Estimated by a model fitted to DFT

Calculations on the B interstitial in the -2 charge state in diamond with ML-estimated r2SCAN yield a migration enthalpy of 2.7 eV.